At the ML-r²SCAN+rVV10 level, amorphous Zr56Bi29Pb15 oxide (remark: a learned potential made the glass) shows an E_form of -2.74 eV per atom.